Sr2CdHfSe5 [Cmc21], (100) surface, from the bulk band edges | ML-r2SCAN+rVV10 | IP 5.15 eV
intermetallic Co2CuAg6Rh3 [R-3m] | ML-DFT (r2SCAN) | electron-phonon resistivity at 300 K 9.2 μΩ-cm
junction between InAs and GaSb0.5625As0.4375, strained to GaSb (001) | ML-HSE06 with spin–orbit coupling (remark: this method failed a lab check) | conduction band offset Ec(GaAs0.4375Sb0.5625) − Ec(InAs) 0.46 eV
YAlRh2Au4S8 [Cm] | ML-r2SCAN+rVV10 | modulus of rigidity 22.2 GPa
R-3m NaErS2(0001) on Fd-3m Si(110), fit 2 | ML-r2SCAN+rVV10 with HSE06 band edges (remark: 4f levels left out) | valence band offset Ev(NaErS2) − Ev(Si) 0.08 eV
Pt3Sn(111)/BeAl2O4(101) (olivine structure) interface | ML-r2SCAN+rVV10 with HSE06 band edges | Schottky barrier to the conduction band 5.13 eV
Hf3Cu on amorphous Al2O3 | ML-DFT (r2SCAN) (remark: a learned potential made the glass; this method failed a lab check) | effective metal work function 3.70 eV
junction between AlAs and GaSb0.25As0.75, strained to GaAs (110) | ML-HSE06 with spin–orbit coupling (remark: this method failed a lab check) | conduction band offset Ec(GaAs0.75Sb0.25) − Ec(AlAs) 0.01 eV
amorphous Si0.57La0.27Mg0.1B0.06O1.61N0.08 | ML-r2SCAN+rVV10 (remark: a learned potential made the glass) | E_form -3.09 eV per atom
magnesium mercury nickel oxide (Mg2HgNi3O6) [R-3m] | ML-r2SCAN+U+rVV10 | modulus of rigidity 59 GPa
titanium manganese cobalt oxide (TiMnCo3O6) [P1] | ML-r2SCAN+U | modulus of rigidity 56 GPa
VO(SO4) [P2_1/c], (001) face, from the bulk band edges | ML-DFT (r2SCAN) | IP 7.54 eV